Estimates, from a fitted model

Columns: ML-estimated elastic constant C11 [GPa]; ML-estimated thermal conductivity λ [W/(m K)]
Ba3SrCl8 = 60, 1.08
Pd0.59W0.41 = 376, 32.0
HfNi5 = 278, 19.6
Co3.41Mn0.59 = 228, 61
Lu0.82Y0.18VO4 = 251, 6.7
Sr3MgTa2S9 = 101, 0.83
CeMn3Ge5 = 170, 5.1
Pm-3m Al0.8Br0.0632Ni6.2568W0.88 = 280, 21.1
Mn0.98Fe0.008Mg0.002Ca0.01CO3 = 223, 4.23
KSrF3 = 89, 3.16
La4Sc2Ti2ZnO14 = 265, 1.96
Nb1.13Sc1.87 = 118, 12.8
K0.75Cs0.25RbCl2 = 36.8, 1.44
Mo0.98Re0.02 = 461, 130
GeMo5C2 = 434, 15.9
P6_3/mmc VInGa = 165, 3.70